Estimates for ideal, clean interfaces

Compound & Functional & Remark & W$_{sep}$ [J m-2] \\
\hline
rhombohedral NaNO$_{3}$(10$\bar{1}$1)/rhombohedral Ba$_{2}$BiSbO$_{6}$(11$\bar{2}$0) interface & ML-r2SCAN+rVV10 & - & 0.45 \\
Fd-3m HfW2(111) on Fd-3m YIr2(111) & ML-r2SCAN+rVV10 & - & 6.45 \\
tetragonal YSi$_{2}$(101)/orthorhombic Ti$_{3}$B$_{4}$(001) interface & ML-r2SCAN+rVV10 & - & 3 \\
tetragonal Ta$_{3}$B$_{2}$(111)/TiSi$_{2}$(001) [Cmcm] interface & ML-r2SCAN+rVV10 & - & 4.31 \\
antiperovskite Na$_{3}$OCl(110)/tetragonal HfO$_{2}$(100) interface & ML-r2SCAN+rVV10 & - & 1.64 \\
C49 ZrSi$_{2}$(010)/rhombohedral CaCN$_{2}$(11$\bar{2}$0) interface & ML-r2SCAN+rVV10 & this method failed a lab check: work of separation & 0.9 \\
tetragonal HfSiS(001)/cubic Nb$_{3}$Al$_{2}$C(100) interface & ML-r2SCAN+rVV10 & - & 1.69 \\
SiO$_{2}$(001) [I$\bar{4}$2d]/trigonal SrMg$_{2}$N$_{2}$(10$\bar{1}$1) interface & ML-r2SCAN+rVV10 & - & 2.38 \\
B2 VTc(111)/cubic GaP(111)B interface & ML-r2SCAN+rVV10 & this method failed a lab check: work of separation & 3.87 \\
Fm-3m HfO2(111) on Fm-3m MgS(100) & ML-r2SCAN+rVV10 & - & 0.56 \\
face-centered cubic Ni(110)/cubic SrF$_{2}$(111) interface & ML-r2SCAN+rVV10 & this method failed a lab check: work of separation & 0.88 \\
orthorhombic HfSi(110)/M'-GdTaO$_{4}$(001) interface & ML-r2SCAN+rVV10 & this method failed a lab check: work of separation & 1.23 \\
tetragonal SmSF(001)/tetragonal AuI(001) interface & ML-r2SCAN+rVV10 & - & 0.22 \\
CaFe2O4-type SrY$_{2}$O$_{4}$(001)/zinc-blende BeTe(110) interface & ML-r2SCAN+rVV10 & - & 0.96 \\
cubic BaF$_{2}$(110)/rhombohedral SnSb$_{2}$Te$_{4}$(0001) interface & ML-r2SCAN+rVV10 & - & 0.2 \\
antifluorite Na$_{2}$Te(111)/rhombohedral B$_{6}$As(0001) interface & ML-r2SCAN+rVV10 & - & 0.72 \\
hexagonal MoN(10$\bar{1}$0)/tetragonal W$_{2}$B(001) interface & ML-r2SCAN+rVV10 & - & 5.48 \\
monoclinic Hf$_{2}$Te(100)/B$_{27}$-TiB(001) interface & ML-r2SCAN+rVV10 & - & 2.4 \\
hexagonal Pd$_{2}$Ge(10$\bar{1}$0)/L12 VRh$_{3}$(100) interface & ML-r2SCAN+rVV10 & - & 4.22 \\
rhombohedral Ni$_{3}$Se$_{2}$(01$\bar{1}$2)/orthorhombic Si$_{2}$CN$_{4}$(100) interface & ML-r2SCAN+rVV10 & this method failed a lab check: work of separation & 0.52 \\
CuAu(101)–Al-ended Ti$_{3}$AlC$_{2}$(0001) interface & ML-r2SCAN+rVV10 & this method has passed no lab check, and failed one on pairs that react & 2.9 \\
cubic LaRh$_{2}$(111)/AlB2-type ThNi$_{2}$(0001) interface & ML-r2SCAN+rVV10 & - & 3.2 \\
orthorhombic PdGe(011)/monoclinic YTaO$_{4}$(010) interface & ML-r2SCAN+rVV10 & this method failed a lab check: work of separation & 0.53 \\
tetragonal MnPd(001)/tetragonal CuGaSe$_{2}$(110) interface & ML-r2SCAN+rVV10 & this method failed a lab check: work of separation & 1.78 \\